A fitted model's guesses (not simulated directly).

Calculations on BaNi4Sn3O10 in No. 6 with ML-r²SCAN yield a heat of formation of -1.6 eV per atom.